1. Al6Ga10Ge5N4O40 [C2/m]: ML-DD-RSH-CAM with spin-orbit coupling estimated band gap 5.86 eV